# Approximate values from a learned model for real and hypothetical materials (not first-principles results)

Calculations on the point defect Li_{Zn} in Zn7MgO8 in #8 with ML-DD-RSH-CAM (remark: further charges may be stable) yield a (0/1+) charge transition level above the VBM of 0.86 eV. With ML-r²SCAN with HSE06 band edges, we obtain for interstitial Ge in Pt3GeO8 in Immm (remark: further charges may be stable) a (0/1+) charge transition level above the VBM of 1.67 eV. Calculations on amorphous Sn46Sb10Te19Se25 (at.%) with ML-r2SCAN (remark: a learned potential made the glass) yield a dielectric constant κ (static) of 37.9. With ML-r2SCAN, we obtain for IrMg2Y3 in #65 a bulk modulus B of 58 GPa. Calculations on CdY4Se7 in #8 with ML-HSE06 yield an electronic contribution to the dielectric constant of 7.26. With ML-r2SCAN, we obtain for one silver and one lanthanum atom with their lattice sites swapped in AgLaOSe in #129 (charge: 0) a formation energy of a close antisite pair of 4.66 eV. Calculations on La6As5Sb in C2/m with ML-HSE06 yield a predicted VBM–CBM gap of 0.00 eV. Calculations on AlN(000-1) contacted by NbB2 with ML-r2SCAN yield an interfacial energy of 1.79 J/m2. Calculations on the point defect F_{O} in CaBaTe2O7 in #40 with ML-r²SCAN with HSE06 band edges (remark: further charges may be stable) yield a (0/1+) charge transition level above the VBM of 2.58 eV. Calculations on AgSr3As4 in #71 with ML-r²SCAN+rVV10 yield a bare plasma frequency ω_pl of 2.25 eV. Calculations on the (11-20) surface of Zr5Zn2C8Bi in P3m1 with ML-r2SCAN yield a surface energy of 1.81 J/m2. With ML-r²SCAN+U+rVV10, we obtain for Fe2RbKCs4Cl12 in #225 a predicted VBM–CBM gap of 2.49 eV. Calculations on the TiN(110)–ML GaSe interface with ML-r²SCAN+rVV10 with HSE06 band edges (remark: this method failed a lab check) yield an E_c − E_F at the interface of 0.90 eV. Calculations on FeLi4Si2O7 in #9 (temperature: 300) with ML-r2SCAN yield an isotopically pure average lattice thermal conductivity at 300 K (r2SCAN, BTE) of 6.3 W m⁻¹ K⁻¹. Calculations on GeTi8N4(110) surface in #87 with ML-r2SCAN yield a surface energy of 2.10 J/m2. With ML-r2SCAN, we obtain for Co3Li(21-30) surface in #187 a ΔE_H2O* (r2SCAN) of -0.73 eV. Calculations on SrZrxSn1−xO3 (x = 0.5)/BaxPb1−xTiO3 (x = 0.5), coherently strained to (001)-oriented SrTiO3 with an ML model of a dielectric-dependent hybrid+SOC (remark: this method failed a lab check) yield a ΔE_c (second layer relative to the first layer) of -2.78 eV. Calculations on the neutral point defect V_{N} in Ga2Fe6N in #225 (nitrogen-rich environment) with ML-r2SCAN yield a formation energy of 0.84 eV. With ML-r²SCAN+rVV10, we obtain for amorphous (ZnO)0.67(SiO2)0.19(SnO2)0.14 (remark: a learned potential made the glass) a Young's modulus (Y) of 95 GPa. With ML-r²SCAN+rVV10, we obtain for InAg2AsSe4 in #82 a hole effective mass m_p* of 0.68 m_e. Calculations on Cd3Ca on top of amorphous HfSiO4 with ML-r2SCAN (remark: a learned potential made the glass; this method failed a lab check) yield a gate electrode EWF of 3.67 eV. With ML-r²SCAN with HSE06 band edges, we obtain for Nb on Mg's site in MgNb2O6 in Pbcn (remark: further charges may be stable) a (1-/0) charge transition level above the VBM of 4.40 eV. Calculations on N (nitrogen) in #227 with ML-r2SCAN (remark: without LO-TO splitting) yield a highest-frequency Γ mode without LO–TO splitting of 2261 cm^-1. Calculations on YInO3/LaxY1−xScO3 (x = 0.5), coherently strained to (001)-oriented PbZr0.5Sn0.5O3 with an ML model of a dielectric-dependent hybrid+SOC (remark: this method failed a lab check) yield a ΔE_v (first layer relative to the second layer) of 0.13 eV.